# Output of a DFT surrogate (not calculations)

FeTi on amorphous ZrO2 was studied in ML-r²SCAN (remark: a learned potential made the glass; this method failed a lab check), where its gate electrode EWF equals 3.8 eV.
Within ML-r²SCAN, an Al3La/a-Al2O3 stack, interfacial oxygen 2 nm⁻² (remark: a learned potential made the glass; this method failed a lab check) is found to have a gate electrode EWF of 3.5 eV.
Within ML-r²SCAN, a W3Cr/a-Al2O3 stack (remark: a learned potential made the glass; this method failed a lab check) is found to have a gate electrode EWF of 4.0 eV.
Within ML-r²SCAN, a crystalline TaZrN2/a-Al2O3 stack (remark: a learned potential made the glass; this method failed a lab check) is found to have a gate electrode EWF of 4.5 eV.
a Si3Cd/a-Al2O3 stack was studied in ML-r²SCAN (remark: a learned potential made the glass; this method failed a lab check), where its gate electrode EWF equals 4.0 eV.
largely disordered ReTl on amorphous Al2O3 was studied in ML-r²SCAN (remark: a learned potential made the glass; this method failed a lab check), where its gate electrode EWF equals 4.0 eV.
Within ML-r²SCAN, a TaNi/a-HfO2 stack (remark: a learned potential made the glass; this method failed a lab check) is found to have a gate electrode EWF of 3.9 eV.
Within ML-r²SCAN, PbSi3 on amorphous HfSiO4 (remark: a learned potential made the glass; this method failed a lab check) is found to have a gate electrode EWF of 4.3 eV.
an Au3Ti/a-Al2O3 stack, interfacial oxygen 2 nm⁻² was studied in ML-r²SCAN (remark: a learned potential made the glass; this method failed a lab check), where its gate electrode EWF equals 4.7 eV.
V3Hf on amorphous Al2O3 was studied in ML-r²SCAN (remark: a learned potential made the glass; this method failed a lab check), where its gate electrode EWF equals 3.7 eV.
Within ML-r²SCAN, a Cd3Fe/a-HfO2 stack, interfacial oxygen 2 nm⁻² (remark: a learned potential made the glass; this method failed a lab check) is found to have a gate electrode EWF of 4.4 eV.
Within ML-r²SCAN, a LaSi/a-ZrO2 stack, interfacial oxygen 4.5 nm⁻² (remark: a learned potential made the glass; this method failed a lab check) is found to have a gate electrode EWF of 3.5 eV.